Properties predicted by machine learning for real and hypothetical materials

Ba6V6Ni15B4W3(021) (C2/m, no. 12) by ML-DFT (r2SCAN) => work function 2.71 eV
ScNi6Zn6(121) (Immm, no. 71) by ML-DFT (PBEsol) => work function 4.42 eV
TiMn4Pt4Al4(110) (I4/mmm, no. 139) by ML-DFT (r2SCAN) => work function 4.52 eV
TiAl(010) (Cmmm, no. 65) by ML-DFT (r2SCAN) => work function 4.21 eV
Hf8Al51SnRh5(01-12) (R-3m, no. 166) by ML-DFT (r2SCAN) => work function 4.26 eV
CaScCuAgAu6(310) (Cmcm, no. 63) by ML-DFT (r2SCAN) => work function 4.13 eV
Ti6CuBiSb2(0001) (R-3m, no. 166) by ML-DFT (PBEsol) => work function 3.70 eV
Ta3Ti4Cu6Si3Ni4(001) (P41, no. 76) by ML-DFT (r2SCAN) => work function 4.39 eV